Approximate values: calculated results with some random noise added.

The approximate DFT (r2SCAN) number for the E<sub>bind</sub> (O<sub>i</sub>[0] + O<sub>i</sub>[+1] → (O<sub>i</sub>–O<sub>i</sub>)[+1], isolated defects minus complex) of interstitial O next to interstitial O in bixbyite In2O3 (Ia-3) is about 0.8 eV.
For a defect pair of a vacant oxygen site and substitutional zirconium on the scandium site in cubic scandium oxide, approximate hybrid DFT (HSE06) gives the E<sub>bind</sub> (Zr<sub>Sc</sub>[-1] + Va<sub>O</sub>[0] → (Zr<sub>Sc</sub>–Va<sub>O</sub>)[-1], isolated defects minus complex) as 0.34 eV.
The E<sub>bind</sub> (F<sub>O</sub>[-1] + O<sub>N</sub>[+1] → (F<sub>O</sub>–O<sub>N</sub>)[0], isolated defects minus complex) obtained with approximate hybrid DFT (HSE06) for a defect pair of oxygen on the nitrogen site and substitutional fluorine on the oxygen site in sinoite (disilicon dinitride oxide) is about 2.02 eV.
For a defect pair of a substitutional zinc dopant and a substitutional boron dopant in diamond cubic silicon (Fd-3m), we find the approximate hybrid DFT (HSE06) E<sub>bind</sub> (B<sub>Si</sub>[-1] + Zn<sub>Si</sub>[-1] → (B<sub>Si</sub>–Zn<sub>Si</sub>)[-2], isolated defects minus complex) to be about -0.25 eV.
In approximate hybrid DFT (HSE06), the E<sub>bind</sub> (F<sub>O</sub>[+1] + Zr<sub>La</sub>[+1] → (F<sub>O</sub>–Zr<sub>La</sub>)[+2], isolated defects minus complex) associated with a defect pair of substitutional zirconium on the lanthanum site and substitutional fluorine on the oxygen site in hexagonal lanthanum oxide (P-3m1) is about 0.33 eV.
Entry for a defect pair of the fluorine interstitial and substitutional nitrogen on the carbon site in 4H-silicon carbide (P6<sub>3</sub>mc): approximate DFT (r2SCAN) E<sub>bind</sub> (N<sub>C</sub>[+1] + F<sub>i</sub>[-1] → (N<sub>C</sub>–F<sub>i</sub>)[0], isolated defects minus complex) = about 0.51 eV.
